Machine-learning estimates, not calculations

| Crystal | Space group | System | Theory | Result |
|---|---|---|---|---|
| beta-silicon nitride | No. 176 | Ge–Mn complex (GeSi–MnSi) | ML-HSE06 | binding energy (positive if they attract) (between neutral defects) 0.01 eV |
| wurtzite AlN | P63mc | Fe on Al's site next to interstitial Cr | estimated HSE06 | binding energy (positive if they attract) (Fe_Al(0) + Cr_i(+2) → Fe_Al–Cr_i(+2)) 0.45 eV |
| diamond-cubic Ge | Fd-3m | B on Ge's site next to interstitial vanadium (V, which isn't a vacancy) | ML-estimated HSE06 | binding energy (positive if they attract) (B_Ge(-1) + vanadium_i(+1) → B_Ge–vanadium_i(0)) 0.45 eV |
| IGZO | No. 10 | W–Zr complex (WGa–ZrZn), an ordered alloy | ML-estimated HSE06 | binding energy (positive if they attract) (between neutral defects) -0.27 eV |